ZnGaSbTe (Pmc2_1); ML-DFT (r2SCAN); elastic shear modulus 28.6 GPa
Mg2MnNb2O8 (C2/c), migration of the Mg vacancy, ion charge: 2, path: the easiest; ML-HSE06 on a learned potential's paths; migration energy 1.17 eV